Estimated by a model fitted to DFT

zinc-blende GaP, migration of the B_Ga–V_Ga pair, charge state -3 by ML-estimated r2SCAN => migration barrier 2.35 eV